Surrogate-model predictions

## P-6m2 TaN(11-20) on R-3c Ga2O3(01-12)
ML-r2SCAN+rVV10 results
remark: this method failed a lab check: work of separation
ideal work of separation (W_sep): 2.36 J/m2

## I-4 ZnAl2Se4(100) on P-4m2 AlInP2(001) [zincblende (100)]
ML-r2SCAN+rVV10 results
ideal work of separation (W_sep): 0.41 J/m2

## NdPdBi (110)/PbTe (110) stack
ML-r2SCAN+rVV10 results
ideal work of separation (W_sep): 1.41 J/m2

## Zr₂Ni (101)/KCuO₂ (110) stack
ML-r2SCAN+rVV10 results
remark: this method failed a lab check: work of separation
ideal work of separation (W_sep): 4.91 J/m2

## Zr₂Si (001)/YN (100) stack
ML-r2SCAN+rVV10 results
remark: this method failed a lab check: work of separation
ideal work of separation (W_sep): 2.42 J/m2

## CaBr₂ (100)/SnS (100) stack
ML-r2SCAN+rVV10 results
ideal work of separation (W_sep): 0.2 J/m2

## IrSi (101)/Ar (111) stack
ML-r2SCAN+rVV10 results
remark: this method failed a lab check: work of separation
ideal work of separation (W_sep): 0.21 J/m2

## BaSe (100)/Rb₂CaH₄ (001) stack
ML-r2SCAN+rVV10 results
ideal work of separation (W_sep): 0.52 J/m2

## TiO₂ (112) (I4₁/amd)/tetragonal GeO₂ (100) stack
ML-r2SCAN+rVV10 results
ideal work of separation (W_sep): 0.44 J/m2

## CuAu (101) deposited on CaO (001)
ML-r2SCAN+rVV10 results
remark: this method failed a lab check: a work of adhesion's change between two substrates
separation work: 0.88 J/m2

## YPd₃ (100)/MgTa₂O₆ (100) stack
ML-r2SCAN+rVV10 results
remark: this method failed a lab check: work of separation
ideal work of separation (W_sep): 1.42 J/m2

## Pr (0001)/Sr₄As₂O (001) stack
ML-r2SCAN+rVV10 results
remark: this method failed a lab check: work of separation
ideal work of separation (W_sep): 0.95 J/m2

## Ca (001) deposited on tetragonal zirconia-structured ZrO₂ (101)
ML-r2SCAN+rVV10 results
remark: this method failed a lab check: a work of adhesion's change between two substrates
separation work: 1.22 J/m2

## Ta₂GaC (0001)/Sb₂Te₃ (0001) stack
ML-r2SCAN+rVV10 results
remark: this method failed a lab check: work of separation
ideal work of separation (W_sep): 2.26 J/m2

## CuPd (110) deposited on LiNbO₃ (112̄0)
ML-r2SCAN+rVV10 results
remark: this method failed a lab check: a work of adhesion's change between two substrates
separation work: 0.94 J/m2

## AgMg (110) deposited on B-ended YB₂ (0001)
ML-r2SCAN+rVV10 results
remark: this method has passed no lab check, and failed one on pairs that react
separation work: 3.39 J/m2